Surrogate-model predictions

At the estimated HSE06 level, B on Ga's site next to interstitial Ni in zinc-blende GaP (F-43m) (remark: shallow levels aren't counted) shows an E(2+/+) - E_VBM of 0.04 eV. At the estimated HSE06 level, the C(i)–Y(Zr) pair in monoclinic zirconium dioxide (remark: shallow levels aren't counted) shows an E(3+/0) - E_VBM of 3 eV. According to surrogate HSE06, the Ta(Hf)–Lu(Hf) pair in ferroelectric orthorhombic hafnia (remark: shallow levels aren't counted) has an E(-/2-) - E_VBM of 5.35 eV. At the ML-HSE06 level, B on N's site next to Lu on B's site in h-BN (P63/mmc) (remark: shallow levels aren't counted) shows an E(2+/+) - E_VBM of 0.99 eV. At the surrogate HSE06 level, the H(i)–Ga(S) pair in 2H-molybdenum disulphide (#194) (remark: shallow levels aren't counted) shows an E(+/0) - E_VBM of 0.02 eV. According to ML-estimated HSE06, the Li(i)–As(B) pair in c-boron arsenide (remark: shallow levels aren't counted) has an E(0/-) - E_VBM of 1.74 eV. At the ML-estimated HSE06 level, the Cu(La)–C(Al) pair in rhombohedral LAO (remark: shallow levels aren't counted) shows an E(3+/2+) - E_VBM of 0.27 eV. At the ML-HSE06 level, the S(O)–As(Hf) pair in monoclinic HfZrO4 (HZO) (#7) (atomically ordered alloy) (remark: shallow levels aren't counted) shows an E(+/-) - E_VBM of 3.63 eV.